Estimates, from a fitted model

Columns: ML-estimated band gap energy [eV]; ML-estimated nanoindentation hardness [gigapascals]; ML-estimated tensile modulus [GPa]; ML-estimated volume per atom [Å³]
CsHgBr1.16I1.84 (Pnma): 2.65 0.48 16.8 42.3
Na4Sn5As8Se24: 1.48 0.9 30.6 26.4
Li0.04Ag0.96GaTe2 (I-42d): 1.33 1.9 46.2 29.6
Na2Hg3Ge2Se8: 2.02 1.2 29.3 27.0
PbH4NCl3: 4.05 0.77 22.3 16.41
FeMgW3O8: 1.12 10 199 10.97
Cs3.2Rb0.8PbI6 (R-3c): 3.14 0.43 13.4 49.5
Sr3Si2GeSe8: 2.27 2.7 48.1 26.9
InMo4Se8: 0.51 4.5 90 20.9
CsSmCdS3: 3.11 1.9 42.4 28.8
Fe0.1Cu2.9NO0.396 (Pm-3m): 1.48 3.0 77 12.54
K2HgSe2: 2.38 0.63 25.1 32.4
Ca3Sc2SeO5: 4.02 5.5 136 14.96
Hg3AsSe0.2S3.8Cl: 2.39 0.9 38.1 24.1
InGeAgSe4: 1.69 2.2 42.7 26.0
La3Tm3Ga2O12: 5.06 9 167 14.17